Calculated results with some random noise added

Within approximate HSE06, Y in place of one Al atom beside substitutional Hf on the Al sublattice in α-Al2O3 is found to have a defect-pair binding energy for Hf_Al(+1) + Y_Al(0) → Hf_Al–Y_Al(+1) of 0.18 eV.
A Sr atom occupying a Hf site beside C replacing an O atom in polar orthorhombic HfO2 was studied in approximate HSE06, where its transition level above valence band (-2/-3) equals 3.66 eV.
Interstitial Ga with charge +1 in HfZrO4 (ordered ferroelectric) was studied in approximate r2SCAN, where its migration barrier (along [1 0 0]) equals 1.51 eV.
Substitutional Ga on the Zn site and a vacancy on the Zn sublattice side by side in wurtzite ZnO (P63mc) was studied in approximate HSE06, where its depth of the 0/-1 level below the CBM equals 2.08 eV.
Within approximate HSE06, the Ga_Mg-Sc_Mg complex in MgO (Fm-3m) is found to have a complex binding energy for total charge 0 of 0.64 eV.
Within approximate r2SCAN, vacancy-mediated N diffusion in MoS2 (P63/mmc) (bulk 2H, on S's site, paired with a vacancy of S, charge -1, unpaired electrons: 2) is found to have an activation energy for migration (within the (0 0 1) plane) of 2.46 eV.
Within approximate HSE06, the nearest-neighbour configuration of the S-on-C substitution and an extra H atom between lattice sites in diamond is found to have a +1/0 charge-state transition energy above the VBM of 3.86 eV.
Within approximate HSE06, Mn on interstitial sites, q = +3 in β-Ga2O3 (unpaired electrons: 4) is found to have a kinetic barrier to long-range diffusion (along [0 1 0]) of 0.58 eV.
A complex of an Al_Ti substitution and Nb replacing a Ti atom in rutile TiO2 was studied in approximate HSE06 (remark: sensitive to the host's soft mode), where its +1/0 ionization level above the VBM equals 0.02 eV.
Within approximate HSE06, Mg on Cu's site next to a vacancy of Cu in cuprite Cu2O (remark: the host may rearrange around v_Cu(0)) is found to have a binding energy (positive if they attract) (Fermi level at the valence band's top) of 1.74 eV.
Within approximate HSE06, a complex of one B atom in place of a host Al atom and the N_i defect at nearest-neighbour separation in wurtzite AlN (P63mc) is found to have a E(+1/0) − E_VBM of 1.41 eV.
Within approximate r2SCAN, In migration by the vacancy mechanism in GaSb (F-43m) (zinc-blende, on Ga's site, paired with a vacancy of Ga, charge -3) is found to have a migration barrier (in all three dimensions) of 2.4 eV.